Machine-learning estimates, not calculations

ML-predicted r2SCAN predicts that In on Si moving with a neighbouring V_Si in charge state +1 in 4H-SiC has a migration enthalpy of 6.55 eV.